Estimated by a model fitted to DFT

* hexagonal Pd₂Ge(112̄1) with a C49 ZrSi₂(001) overlayer: surrogate r2SCAN+rVV10 work of separation 2.88 J/m²